# Learned estimates of DFT results for materials that may not exist (not simulated directly)

Calculations on a neutral vacancy on the Ag sublattice in CeAg5Zn4 (P4/mmm) (Ag-rich regime) with ML-r²SCAN yield an E_form of 0.63 eV.

With ML-r²SCAN, we obtain for a neutral Se vacancy in Cu2CSe3 (P-1) (Se-rich) an E_form of 1.29 eV.

Calculations on a neutral vacancy on the Cu sublattice in Mg4Cu5Hg6As5Se20 (F222) (Cu-rich regime) with ML-r²SCAN+rVV10 yield an E_form of 0.67 eV.

Calculations on a neutral vacancy on the N sublattice in Ti3N2H (P-3m1) (N-rich regime) with ML-r²SCAN yield an E_form of 3.24 eV.

Calculations on a neutral vacancy on the vanadium sublattice in NbVO5 (Pnma) (V-rich regime) with ML-r²SCAN yield an E_form of 12.45 eV.

Calculations on a neutral vacancy on the Ti sublattice in MgMn3Ti4O12 (Im-3) (Ti-rich regime) with ML-r²SCAN+U yield an E_form of 8.52 eV.

With ML-r²SCAN+rVV10, we obtain for a neutral Bi vacancy in BiP3 (R-3m) (Bi-rich) an E_form of 1.30 eV.

With ML-r²SCAN, we obtain for a neutral Mn vacancy in La4MnOTe6 (P63mc) (Mn-rich) an E_form of 1.58 eV.